Surrogate-model predictions for known or invented materials (not calculations).

orthorhombic SrCaGe(001)/perovskite yttrium scandate (110) interface
functional: ML-r2SCAN+rVV10 with HSE06 band edges
valence band offset ΔE_v (positive if lower in YScO3): 4.09 eV

lithium peroxide in P63/mmc
functional: ML-HSE06
remark: without LO-TO splitting
highest-frequency Γ mode without LO–TO splitting: 885 cm-1